K$_2$Sc$_2$P$_2$O [I4/mmm]
functional: ML-r2SCAN meta-GGA
hole mass: 0.54 m_e

Zn$_3$SbBr$_3$ [Pm]
functional: ML-r²SCAN+rVV10
hole mass: 0.310 m_e

Gd3HfO5N [Cmc21]
functional: ML-r2SCAN meta-GGA
hole mass: 3.23 m_e

Y$_3$Zr$_6$Nb$_3$Sb$_{14}$Ir$_6$Pt$_8$ [Pmn2$_1$]
functional: ML-r2SCAN meta-GGA
hole mass: 0.98 m_e

MgBe$_2$N$_2$ [P2$_1$/c]
functional: ML-r2SCAN meta-GGA
hole mass: 1.59 m_e

CaAl$_3$O$_5$(OH) [Pna2$_1$]
functional: ML-r²SCAN, averaged at 300 K, over all directions
mean hole mass: 9.2 mₑ

Cs2CoZrO4 [Pca21]
functional: ML-r²SCAN+U
hole mass: 18.0 m_e

NaLiMn$_2$F$_6$ [R3]
functional: ML-r²SCAN+U
hole mass: 18.1 m_e

Hf$_3$Si$_6$GeO$_{20}$ [Cm]
functional: ML-r2SCAN meta-GGA
hole mass: 5.3 m_e

Rb2Cr4O7 [P21/m]
functional: ML-r2SCAN meta-GGA
hole mass: 11.3 m_e

SrCdMgTe$_3$ [Cmcm]
functional: ML-r2SCAN meta-GGA
hole mass: 0.70 m_e

Rb$_2$LaNb$_5$O$_{15}$ [P4/mbm]
functional: ML-r2SCAN meta-GGA
hole mass: 3.18 m_e

Rb$_2$KYbF$_6$ [P$\bar{4}$]
functional: ML-r2SCAN meta-GGA
hole mass: 43 m_e

Sr2PN3 [Cmce]
functional: ML-r2SCAN meta-GGA
hole mass: 1.13 m_e

Zr$_3$MoN$_6$ [R3]
functional: ML-HSE06 with spin-orbit coupling where it matters, averaged at 300 K, over all directions
mean hole mass in HSE06: 1.23 mₑ

AlSb [P4$_1$2$_1$2]
functional: ML-r²SCAN+rVV10
hole mass: 0.56 m_e

Li$_2$MgSnSe$_4$ [C2]
functional: ML-r²SCAN+rVV10
hole mass: 1.05 m_e

B$_3$AsSe$_2$ [P6$_3$mc]
functional: ML-r²SCAN+rVV10
hole mass: 0.46 m_e

SrPbS$_2$ [P2$_1$/m]
functional: ML-r²SCAN+rVV10
hole mass: 0.48 m_e

KNaMoO$_4$·H$_2$O [Pbca]
functional: ML-r2SCAN meta-GGA
hole mass: 17.5 m_e

Ca$_2$CdBiAs [P2$_1$/m]
functional: ML-r²SCAN+rVV10
hole mass: 0.241 m_e

Li2UO4 [P-1]
functional: ML-r2SCAN meta-GGA
hole mass: 3.7 m_e

C30H16AgN6O2 [P-1]
functional: ML-r²SCAN+rVV10
hole mass: 4.9 m_e

NaOCN [P2$_1$/m]
functional: ML-r²SCAN+rVV10
hole mass: 4.0 m_e

BiSbO3 [C2]
functional: ML-r2SCAN meta-GGA
hole mass: 2.14 m_e

K$_9$Na$_7$Bi$_3$P$_4$Au$_5$ [P2$_1$/m]
functional: ML-r²SCAN+rVV10
hole mass: 1.37 m_e

Pb$_2$HgO$_2$(SeO$_4$) [P$\bar{1}$]
functional: ML-r²SCAN+rVV10
hole mass: 2.63 m_e

SrB$_2$S$_4$ [Cccm]
functional: ML-r2SCAN meta-GGA
hole mass: 0.86 m_e

Ba2Ga2SnSbP3 [P1]
functional: ML-r²SCAN+rVV10
hole mass: 0.58 m_e

ZnMnTeSe [R3m]
functional: ML-r²SCAN+rVV10
hole mass: 0.66 m_e

AmBO3 [I-4], carriers: holes
functional: ML-HSE06 with spin-orbit coupling where it matters, averaged at 300 K, over all directions
mean hole mass in HSE06: 9.4 mₑ

KZnAlF6 [P-31c]
functional: ML-r2SCAN meta-GGA
hole mass: 28.1 m_e